Estimates for ideal, clean interfaces

Within surrogate r2SCAN+rVV10, Zr5Al3C (10-10)/HfSi2 (021) is found to have a work of separation per unit area of 3.12 J m⁻².